Estimates, from a fitted model

For each compound: ML-estimated formation enthalpy [eV atom⁻¹]; ML-estimated thermal conductivity k [W/mK]; ML-estimated highest phonon frequency [cm-1]
LaCo4O6, -1.85 3.12 630
Zn2O3 (Pbca, no. 61), -1.25 5.8 750
K2Sn2S5, -0.90 1.25 370
Na2Ru3C4N9, 0.01 7.8 1900
BaSb (I41md, no. 109), -1.13 1.31 150
Cs4CdBr6, -1.86 0.391 150
KRb3Mo2O8, -2.22 1.38 920
Yb5Dy3, -0.04 1.55 130
AsGa3, -0.14 11.6 240
NbAl0.4Cu1.6, -0.18 19.1 380
LiAsCl6, -0.96 1.39 390
Ge3Rh, -0.25 10.1 260
CeClSe, -2.44 1.35 230
Nb8Se, -0.20 10.6 270
Sc2Cu, -0.23 12.0 240
GeNb2O6, -2.53 2.62 890
Tl2SF8, -1.91 0.494 840
Pb4Te5, -0.29 2.00 80
Ag8Se6Si, -0.23 0.247 390
CeRb2NaCl6, -2.44 0.82 260
Ag5Hg8, -0.03 41.0 130
Fe2.47Co0.25Al0.12O4, -1.75 7.3 690
LaPdTaO6, -2.52 3.40 760
Ho2Sr3Cl2O5, -3.43 2.20 590